Machine-learning estimates, not calculations

When the Ni interstitial next to a Ti substitutional on B (Niᵢ–Ti_B) in cubic BN is calculated with estimated HSE06 hybrid DFT, the E_bind ((Ti_B–Niᵢ)′′ formed from Ti_B′ + Niᵢ′, energy released on pairing) is 1.67 eV.

When Br on O's site next to interstitial F in wurtzite ZnO [P63mc] is calculated with estimated HSE06 hybrid DFT, the E_bind ((Br_O–Fᵢ)× formed from Br_O• + Fᵢ′, energy released on pairing) is 0.76 eV.

We ran ML-HSE06 hybrid DFT on Bi on C's site next to interstitial K in 4H-SiC [P63mc] and found that its E_bind ((Bi_C–Kᵢ)× formed from Bi_C′ + Kᵢ•, energy released on pairing) is 0.82 eV.

When the Ni interstitial next to a Be substitutional on Al (Niᵢ–Be_Al) in alpha-Al₂O₃ [R3̄c] is calculated with ML-HSE06 hybrid DFT, the E_bind ((Be_Al–Niᵢ)× formed from Be_Al′ + Niᵢ•, energy released on pairing) is 1.1 eV.

When the O interstitial next to substitutional Ga (Oᵢ–Ga_Ge) in Ge is calculated with surrogate HSE06 hybrid DFT, the E_bind ((Ga_Ge–Oᵢ)′ formed from Ga_Ge′ + Oᵢ×, energy released on pairing) is 0.12 eV.

We ran ML-HSE06 hybrid DFT on a Sr substitutional on W next to a Re substitutional on W (Sr_W–Re_W) in 2H-WSe₂ and found that its E_bind ((Re_W–Sr_W)′′′ formed from Re_W× + Sr_W′′′, energy released on pairing) is 0.75 eV.

We ran ML-predicted HSE06 hybrid DFT on a Mo substitutional on Ga next to an In substitutional on Ga (Mo_Ga–In_Ga) in GaAs and found that its E_bind ((In_Ga–Mo_Ga)× formed from In_Ga× + Mo_Ga×, energy released on pairing) is 0.06 eV.

When a Mg substitutional on Zn next to a La substitutional on Zn (Mg_Zn–La_Zn) in monoclinic InGaZnO₄ [P2/m] (modeled as an ordered alloy) is calculated with ML-predicted HSE06 hybrid DFT, the E_bind (E_F at the CBM, energy released on pairing) is 0.07 eV.

We ran ML-HSE06 hybrid DFT on Lu on Ga's site next to interstitial Cl in beta-Ga2O3 [C2/m] and found that its E_bind (Fermi level at the host's own trapped hole's level, energy released on pairing) is 0.3 eV.

We ran estimated HSE06 hybrid DFT on the Li interstitial next to an Y substitutional on Ge (Liᵢ–Y_Ge) in alpha-quartz GeO₂ and found that its E_bind ((Y_Ge–Liᵢ)• formed from Y_Ge× + Liᵢ•, energy released on pairing) is 0.65 eV.

When S on As's site next to a vacancy of Al in zinc-blende AlAs [F-43m] is calculated with surrogate HSE06 hybrid DFT, the E_bind ((S_As–V_Al)× formed from S_As• + V_Al′, energy released on pairing) is 1.08 eV.

When a Te substitutional on N next to a Mg substitutional on Si (Te_N–Mg_Si) in beta-Si₃N₄ [P6₃/m] is calculated with ML-estimated HSE06 hybrid DFT, the E_bind ((Mg_Si–Te_N)× formed from Mg_Si′ + Te_N•, energy released on pairing) is 2.31 eV.

When an Y substitutional on Si next to a P substitutional on Si (Y_Si–P_Si) in α-quartz SiO₂ is calculated with ML-HSE06 hybrid DFT, the E_bind (E_F at the VBM, energy released on pairing) is -0.04 eV.

When a Hf substitutional on Zr next to a Ca substitutional on Zr (Hf_Zr–Ca_Zr) in monoclinic ZrO₂ [P2₁/c] is calculated with surrogate HSE06 hybrid DFT, the E_bind (neutral pair from neutral constituents, energy released on pairing) is 0.02 eV.

When the Ga self-interstitial next to a missing N atom (Gaᵢ–V_N) in GaN is calculated with ML-predicted HSE06 hybrid DFT, the E_bind ((V_N–Gaᵢ)× formed from V_N′ + Gaᵢ•, energy released on pairing) is 3.38 eV.

When a missing Be atom next to a S substitutional on O (V_Be–S_O) in wurtzite BeO [P6₃mc] is calculated with ML-predicted HSE06 hybrid DFT, the E_bind (E_F at the VBM, energy released on pairing) is 4.78 eV.

We ran ML-HSE06 hybrid DFT on Sn on Al's site next to interstitial H in wurtzite AlN [P63mc] and found that its E_bind (neutral pair from neutral constituents, energy released on pairing) is 3.39 eV.

When the H interstitial next to a Ta substitutional on Y (Hᵢ–Ta_Y) in cubic Y₂O₃ [Ia3̄] is calculated with estimated HSE06 hybrid DFT, the E_bind (neutral pair from neutral constituents, energy released on pairing) is 3.67 eV.

When a Ge substitutional on Ti next to a Ga substitutional on O (Ge_Ti–Ga_O) in anatase TiO₂ is calculated with ML-estimated HSE06 hybrid DFT, the E_bind ((Ga_O–Ge_Ti)••• formed from Ga_O••• + Ge_Ti×, energy released on pairing) is 0.65 eV.

When a Sb substitutional on Hf next to an Ag substitutional on Hf (Sb_Hf–Ag_Hf) in monoclinic ordered Hf₀.₅Zr₀.₅O₂ [Pc] (modeled as an ordered alloy) is calculated with estimated HSE06 hybrid DFT, the E_bind ((Ag_Hf–Sb_Hf)′′′′ formed from Ag_Hf′′′ + Sb_Hf′, energy released on pairing) is -0.11 eV.

We ran ML-estimated HSE06 hybrid DFT on Au on Si's site next to Cl on Si's site in diamond cubic Si [Fd-3m] and found that its E_bind (neutral pair from neutral constituents, energy released on pairing) is 2.66 eV.

We ran estimated HSE06 hybrid DFT on a missing Sn atom next to a Cl substitutional on O (V_Sn–Cl_O) in cassiterite (SnO₂) and found that its E_bind (E_F at the VBM, energy released on pairing) is 3.19 eV.

When the Mn interstitial next to a Se substitutional on O (Mnᵢ–Se_O) in sinoite (Si₂N₂O) is calculated with estimated HSE06 hybrid DFT, the E_bind (E_F at the VBM, energy released on pairing) is -0.43 eV.

When the Ni interstitial next to a Sr substitutional on Hf (Niᵢ–Sr_Hf) in monoclinic HfO₂ [P2₁/c] is calculated with surrogate HSE06 hybrid DFT, the E_bind (Fermi level at the host's own trapped hole's level, energy released on pairing) is -0.7 eV.